formula  functional  remark  mass density [g/cm3]
non-crystalline Bi0.3Sb0.2Se0.29S0.21  ML-r2SCAN+rVV10  a learned potential made the glass  5.87
non-crystalline Ba0.38Ge0.18Te0.17S0.27  ML-r2SCAN+rVV10  a learned potential made the glass  4.87
amorphous Al50Y33Hf17 oxide  ML-r2SCAN+rVV10  a learned potential made the glass  5.16
non-crystalline SiBaZrOxNy (Si:Ba:Zr = 82:10:8, O:N = 15:85)  ML-r2SCAN+rVV10  a learned potential made the glass  3.57
non-crystalline Al0.58Ti0.21Hf0.21O1.71  ML-r2SCAN+rVV10  a learned potential made the glass  5.00
amorphous N90Zr10 oxynitride with 84% N  ML-r2SCAN+rVV10  a learned potential made the glass  3.44
non-crystalline Zr0.85Ba0.15O1.85  ML-r2SCAN+rVV10  a learned potential made the glass  5.41
non-crystalline Al0.62Zr0.19Y0.15Si0.04O1.615  ML-r2SCAN+rVV10  a learned potential made the glass  3.99
a-Hf0.61Ni0.29B0.1  ML-r²SCAN  a learned potential made the glass  12.67
non-crystalline Ge0.11Sb0.19Se0.7  ML-r2SCAN+rVV10  a learned potential made the glass  4.70
amorphous As16Ga18Se66  ML-r2SCAN+rVV10  a learned potential made the glass  4.51
non-crystalline Zr0.53Ti0.38La0.09O1.955  ML-r2SCAN+rVV10  a learned potential made the glass  5.05
non-crystalline Al0.44Hf0.4Y0.16O1.7  ML-r2SCAN+rVV10  a learned potential made the glass  6.43
non-crystalline In0.42S0.58  ML-r2SCAN+rVV10  a learned potential made the glass  4.82
non-crystalline In0.36Sr0.35Ga0.21Sn0.08O1.365  ML-r2SCAN+rVV10  a learned potential made the glass  5.62
non-crystalline Zr0.52Nb0.41Si0.07O2.205  ML-r2SCAN+rVV10  a learned potential made the glass  4.88